# Approximate values from a learned model for possibly hypothetical materials (not first-principles results)

glassy In-Zn-P-Ga-O (cation ratio In:Zn:P:Ga = 46:37:11:6) by ML-r2SCAN with HSE06's shift (remark: a learned potential made the glass; this method failed a lab check) => predicted E$_g$ (Tauc) 2.47 eV
ZrO$_2$(111) [P2$_1$/c]/BaSiN$_2$(010) [Cmce] junction by ML-r2SCAN+rVV10 with HSE06 band edges => valence band step from the substrate to the film -4.38 eV